At the ML-r2SCAN level, tetragonal TiTaIrCo [P4mm] shows a spin polarisation of current of 12 %. At the ML-r2SCAN level, orthorhombic Ti2Cr4Si5 [Ibam] shows a spin polarisation of current of -7 %. According to ML-r2SCAN, Ce2Rh4GeP3 [P-4m2] has a spin polarisation of current of -17 %. According to ML-r2SCAN, tetragonal Zr2CuAl3 [P-4m2] has a spin polarisation of current of -1 %. According to ML-r2SCAN, tetragonal FeRh6As [P4/mmm] has a spin polarisation of current of 14 %. According to ML-r2SCAN, tetragonal CoPdPtCu [P4mm] has a spin polarisation of current of 45 %. At the ML-r2SCAN level, TiVMnCo [P4mm] shows a spin polarisation of current of 36 %. According to ML-r2SCAN+rVV10, monoclinic MnTeS4 [C2/m] has a spin polarisation of current of 80 %. At the ML-r2SCAN level, trigonal Zn3Cu2Ni5Ag2 [P3] shows a spin polarisation of current of 51 %. According to ML-r2SCAN, monoclinic KCuCrSe2S [P2_1/m] has a spin polarisation of current of 5 %. According to ML-r2SCAN, tetragonal SnNiRhZn [P4mm] has a spin polarisation of current of 20 %. According to ML-r2SCAN, rhombohedral CoNi2Cu4 [R-3m] has a spin polarisation of current of 44 %. According to ML-r2SCAN, tetragonal Ni5Cr4Rh [P4/mmm] has a spin polarisation of current of 5 %. According to ML-r2SCAN+U, orthorhombic La7AgMn8O23 [Amm2] has a spin polarisation of current of 100 %. At the ML-r2SCAN level, tetragonal SmTiNi [P4/nmm] (remark: 4f moments left out) shows a spin polarisation of current of 4 %. At the ML-r2SCAN level, Ni8Nb2Zn [C2/m] shows a spin polarisation of current of 9 %. According to ML-r2SCAN, rhombohedral BaCuF6 [R-3m] has a spin polarisation of current of 100 %. At the ML-r2SCAN level, Ta2CuMn3 [P63/mmc] shows a spin polarisation of current of 6 %. According to ML-r2SCAN, Fe3Pd2Mg4 [C2/m] has a spin polarisation of current of 66 %. According to ML-r2SCAN, orthorhombic Au2Cu [Cmcm] has a spin polarisation of current of 23 %. According to ML-r2SCAN, V5Sb4Ru [P4/mmm] has a spin polarisation of current of -6 %. At the ML-r2SCAN+U level, La7Cu4BiRh4O24 [R-3m] shows a spin polarisation of current of -93 %. According to ML-r2SCAN, orthorhombic Ti2NbFe4B6Ir2 [Fddd] has a spin polarisation of current of 5 %. At the ML-r2SCAN level, CrCu3Co4 [Cmc21] shows a spin polarisation of current of 35 %.